Machine-learning estimates, not calculations

Within surrogate r²SCAN+rVV10, P4/mmm NbRu(101) on Cmcm ScSi(111) is found to have a work of separation of 3.49 J/m².
Within surrogate r²SCAN+rVV10, YZn(110) (Pm-3m) on top of ScNi<sub>2</sub>(100) (Fd-3m) is found to have a work of separation of 3.04 J/m².
BaO<sub>2</sub>(001) (I4/mmm) on top of Li<sub>2</sub>CN<sub>2</sub>(101) (I4/mmm) was studied in surrogate r²SCAN+rVV10, where its work of separation equals 0.48 J/m².
Pt(111) on TiSi2(010) (C54 structure) was studied in surrogate r²SCAN+rVV10 (remark: this method has passed no lab check, and failed one on pairs that react), where its work of separation equals 4.19 J/m².
Pmmn Ag3Sn(100) on R-3m MoB2(10-14) was studied in surrogate r²SCAN+rVV10, where its work of separation equals 2.19 J/m².
CoGe(001) (C2/m) on top of AlTi<sub>4</sub>N<sub>3</sub>(0001) (P6<sub>3</sub>/mmc) was studied in surrogate r²SCAN+rVV10, where its work of separation equals 4.59 J/m².
YZn(110) (Pm-3m) on top of NdZn(111) (Pm-3m) was studied in surrogate r²SCAN+rVV10, where its work of separation equals 2.21 J/m².
Within surrogate r²SCAN+rVV10, Hf<sub>3</sub>Te<sub>2</sub>(001) (I4/mmm) on top of LuIr<sub>2</sub>(111) (Fd-3m) is found to have a work of separation of 1.31 J/m².